| crystal | symmetry | case | method | result |
|---|---|---|---|---|
| OsPdO4 | Cmmm | T = 300 K | ML-r²SCAN | frequency at 50% cumulative lattice thermal conductivity 96 cm^-1 |
| RuCo3Fe2In2 | P4/mmm | - | ML-r²SCAN | plasma frequency along the direction where it is lowest 3.31 eV |